Properties predicted by machine learning for real and hypothetical materials (not first-principles results):

CdBaSe2 (space group I-42d) | ML-DFT-r2SCAN | r2SCAN-calculated ε_inf 5.80